Estimates, from a fitted model

# ML-estimated mean atomic volume [Å³]; ML-estimated melting point [K]
TlCuHTeO$_5$: 13.25 971
LiAgO (Cmce): 13.47 1015
NaTaOF$_4$ (P2$_1$/c): 13.69 842
ErGaNi: 17.59 1411
AgIr$_3$: 14.64 1952
NaCdBO$_3$ (P$\bar{6}$): 11.90 1371
Rb$_3$AlO$_3$: 19.62 1160
VO(ClO$_3$)$_2$: 14.95 366
NaNiFeF$_6$: 12.36 1092
ErAgMo$_2$O$_8$: 13.37 1284
CeSbH$_8$O$_4$F$_6$: 10.65 570
NaCe$_2$RuO$_6$: 12.87 1810
Nd$_4$TmZnAsO$_7$: 15.90 2013
CuH$_3$C$_5$K$_2$ClO$_2$ (Pbcm): 14.22 698
Ho$_{0.97}$Y$_{0.03}$SnPd$_2$: 18.85 1677
BK$_5$Se$_5$NIO$_2$: 27.7 772
Tm2WO6: 12.20 2273
KBa$_2$Si$_4$O$_{10}$F: 15.00 1618
C2SNF3 (Pnma): 14.69 269
Eu$_3$Au$_4$: 25.5 1274
SrAs$_2$: 25.9 1307
Ca$_{0.28}$Sr$_{0.72}$TiGeO$_5$ (P2$_1$/c): 12.73 1536
Cs$_2$Na$_{0.3}$Li$_{0.7}$ScF$_6$: 17.19 1020
LiAs$_2$CuH$_5$C$_2$O$_6$: 11.09 611